# Learned estimates of DFT results for possibly hypothetical materials (not first-principles results)

ML-r2SCAN run on CaPdIrSi₂ (#119) finished: Debye velocity = 3.19 km/s
ML-r2SCAN+rVV10 run on AgTe₂Se₄ (#2) finished: Debye velocity = 1.63 km/s
ML-r2SCAN run on Ir₂TiGa (#225) finished: Debye velocity = 2.65 km/s
ML-r2SCAN run on Ag₅Sn (#155) finished: Debye velocity = 1.69 km/s
ML-r2SCAN run on NaLaGe₂O₆ (#31) finished: Debye velocity = 4.50 km/s
ML-r2SCAN run on Y₃Mg₄Au₄ (#71) finished: Debye velocity = 1.81 km/s
ML-r2SCAN run on Sc3Ni2IrSn3 (P-62m) finished: Debye velocity = 2.90 km/s
ML-r2SCAN run on La₈Ag₃Ge₂Rh₃ (#156) finished: Debye velocity = 1.77 km/s
ML-r2SCAN run on MgS₂ (#205) finished: Debye velocity = 4.53 km/s
ML-r2SCAN run on MnCo₉In₂ (#123) finished: Debye velocity = 2.99 km/s
ML-r2SCAN+rVV10 run on TmInMo₂ (#12) finished: Debye velocity = 2.57 km/s
ML-r2SCAN+U+rVV10 run on Ca(OH)₂ (#164) finished: Debye velocity = 3.55 km/s
ML-r2SCAN run on O4IrCo (P4/mmm) finished: Debye velocity = 3.69 km/s
ML-r2SCAN run on MoMnP (#11) finished: Debye velocity = 4.07 km/s
ML-r2SCAN+U run on SrNiYO₆ (#149) finished: Debye velocity = 3.42 km/s
ML-r2SCAN run on Ca₁₀In₁₅B₃Pt₁₀C₂ (#8) finished: Debye velocity = 2.19 km/s